Surrogate-model predictions

Task: estimate the estimated HSE06 result for a Na interstitial beside a Sn_Hf substitution in monoclinic HfO2.
Answer: binding energy (positive if they attract) (between neutral defects) 1.19 eV

Task: estimate the surrogate HSE06 result for K at an interstitial site and Sn occupying one Si site on neighbouring sites in α-quartz SiO2.
Answer: binding energy for Sn_Si(0) + K_i(+1) → Sn_Si–K_i(+1) 0.22 eV

Q: What does ML-estimated HSE06 give for Sb at a site normally held by C with one O atom in an interstitial position as its nearest neighbour in 4H-SiC?
A: The binding energy associated with Sb_C(+1) + O_i(0) → Sb_C–O_i(+1) is 0.12 eV.

Task: estimate the ML-predicted HSE06 result for S on N's site next to interstitial Fe in wurtzite GaN [P63mc].
Answer: fixed-charge binding energy for S_N(+1) + Fe_i(+2) → S_N–Fe_i(+3) -1.23 eV